Approximate values from a learned model for materials that may not exist (not simulated directly):

monoclinic TbTa6Te4S4 [C2/m, No. 12] / ML-r2SCAN meta-GGA / Drude plasma energy ħΩ_p 2.03 eV